All values below are estimates from a machine-learned model of what the named method would give, not calculations or measurements. Some random noise has been added.

ML-estimated HSE06 puts the E_b (neutral pair from neutral constituents, > 0 is attractive) for a vacancy–Sb defect pair (VZn–SbZn) in zinc-blende ZnS at about 4.3 eV.
For Nb replacing Ga paired with Ba replacing Ga in GaP, ML-estimated HSE06 gives the binding energy of the complex for neutral pair from neutral constituents (positive if bound) as 2.5 eV.
For interstitial Ag next to interstitial Mn in CaF2 (Fm-3m), the pair binding energy (neutral defects, energy cost of separating the pair) at the ML-estimated HSE06 level of theory is 0.14 eV.
What does ML-estimated HSE06 give for the binding energy (positive if they attract) (between neutral defects) of interstitial F next to interstitial S in zinc-blende ZnSe (F-43m)? about 1.5 eV.
Q: What is the ML-estimated HSE06 pairing energy for neutral defects (positive = bound) for a pair made of interstitial Fe and interstitial Ni in gallium monoarsenide? A: about 0.78 eV.
System: the As–Nb complex (As$_{\mathrm{Se}}$–Nb$_{\mathrm{i}}$) in 2H-WSe$_2$ (P6$_3$/mmc, #194); functional: ML-estimated HSE06; association energy (isolated defects minus complex) for neutral defects: 2.4 eV.
Note that the ML-estimated HSE06 E_bind (positive if bound) for neutral defects for the Ni_Al-Si_N associate in wurtzite AlN (No. 186) is 4.5 eV.
[ML-estimated HSE06] The binding energy (positive if they attract) (between neutral defects) for Bi on O's site next to interstitial vanadium in cubic Sc2O3 (Ia-3) is 2.6 eV.
